Estimates for ideal, clean interfaces

We ran estimated r²SCAN+rVV10 on rock-salt TmN (100) with a tetragonal Mo₅Si₃ (100) overlayer (remark: this method failed a lab check: work of separation) and found that its work of separation W_sep is 2.9 J m-2.